A (111)-oriented surface of Cr6Sc3Mg2Na3O28 (P2/m, #10) (from the bulk band edges) was studied in ML-r²SCAN, where its IP equals 6.9 eV.